Values estimated by a neural network (not simulated directly):

compound & space group & functional & spectral reflectance R(λ) at 650 nm [%] \\
\hline
Ba₂Sr₅Ca₅ & C2/m & ML-DFT (r2SCAN) & 71.9 \\
Ti₁₂SnSb₃ & Pmmm & ML-DFT (r2SCAN) & 56.6 \\
Ta7Mn7Co23Si7B6 & P4/m & ML-DFT (r2SCAN) & 52.1 \\
ScHf₄Se₈ & R-3m & ML-DFT (r2SCAN) & 23.6 \\
Sc2TiZn4In4GaRh4 & P-4m2 & ML-DFT (r2SCAN) & 55.1 \\
AuPdAl₄ & C2/m & ML-DFT (r2SCAN) & 58.0 \\
YbRh3N & Pm-3m & ML-DFT (r2SCAN) & 55.1 \\
Ba3Hf3Cd2Te2Pd3Se9 & P4mm & ML-r²SCAN+rVV10 & 29.6 \\